ML estimates

[ML-r²SCAN] amorphous Al69Si18Ta8Ti5 oxide (remark: a learned potential made the glass): predicted gap with tail states = 3.39 eV
[ML-r²SCAN] melt-quenched amorphous Si0.61Sc0.16Ti0.14Sr0.09O0.99N0.56 (remark: a learned potential made the glass): predicted gap with tail states = 2.29 eV
[ML-HSE06] melt-quenched amorphous Al2O3/MgO-doped SiO2 (10.5 mol% Al2O3 and 4.4 mol% MgO) (remark: a learned potential made the glass): predicted gap with tail states = 6.00 eV
[ML-HSE06] amorphous Al36Sc26Se24Y14 oxide (remark: a learned potential made the glass): predicted gap with tail states = 4.86 eV
[ML-HSE06] melt-quenched amorphous Ta0.45Si0.35Y0.15Sc0.05O1.39N0.49 (remark: a learned potential made the glass): predicted gap with tail states = 3.69 eV
[ML-r²SCAN] amorphous Al48Pt40Y12 oxynitride with 22% N (remark: a learned potential made the glass): predicted gap with tail states = 2.47 eV
[ML-r2SCAN+D3] melt-quenched amorphous Te63Si26As11 (remark: a learned potential made the glass): predicted electronic band gap ignoring tail states = 1.26 eV
[ML-r²SCAN] melt-quenched amorphous La2O3-TiO2-SiO2 (29.9 mol% La2O3 and 24.7 mol% SiO2, balance TiO2) (remark: a learned potential made the glass): predicted gap with tail states = 3.57 eV